Surrogate-model predictions

We ran ML-predicted r2SCAN+rVV10 on the cubic PrH₂ (111)/orthorhombic Ag₂GeS₃ (100) interface (remark: this method failed a lab check: work of separation) and found that its interface separation energy is 1.33 J/m².
We ran ML-predicted r2SCAN+rVV10 on the tetragonal AlInP₂ (100) [zincblende (110)]/orthorhombic InS (100) interface and found that its interface separation energy is 1.05 J/m².
We ran ML-predicted r2SCAN+rVV10 on P63/mmc AgCoO2(10-10) on I-4 ZnGa2Te4(100) and found that its interface separation energy is 0.93 J/m².
When I41/amd Sn(100) on C2/m CuAl(001) is calculated with ML-predicted r2SCAN+rVV10, the interface separation energy is 1.95 J/m².
We ran ML-predicted r2SCAN+rVV10 on Sb(0001) on K-ended KMgF3(001) (cubic perovskite structure) (remark: this method failed a lab check: a work of adhesion's change between two substrates) and found that its work of interfacial separation per unit area is 0.19 J/m².
We ran ML-predicted r2SCAN+rVV10 on Mg(0001) on TiSi2(010) (C49 structure) (remark: this method has passed no lab check, and failed one on pairs that react) and found that its work of interfacial separation per unit area is 1.82 J/m².
We ran ML-predicted r2SCAN+rVV10 on Fm-3m Au(100) on P-43m Cu3TaS4(100) (remark: this method failed a lab check: work of separation) and found that its interface separation energy is 1.14 J/m².
We ran ML-predicted r2SCAN+rVV10 on P42/mnm MgF2(110) on Pa-3 MgSe2(110) and found that its interface separation energy is 1.09 J/m².